- Cs<sub>3</sub>K<sub>3</sub>PbI<sub>8</sub> [R-3m, rhombohedral]: ML-r2SCAN+rVV10 E<sub>f</sub> -1.52 eV per atom
- CuNiSbC<sub>6</sub>S<sub>7</sub> [P-1, triclinic]: ML-r2SCAN+rVV10 (remark: without LO-TO splitting) highest phonon wavenumber at q = 0 (without LO–TO splitting) 1677 cm⁻¹
- Cd<sub>2</sub>SnP<sub>2</sub>Se [I-4m2, tetragonal], (100) face: ML-r2SCAN+rVV10 surface energy γ 0.69 J/m²
- NiBeSi [I-4c2, tetragonal], interchange of one Si atom and one Be atom, charge: 0: ML-DFT (r2SCAN) energy cost of swapping two nearby atoms 1.17 eV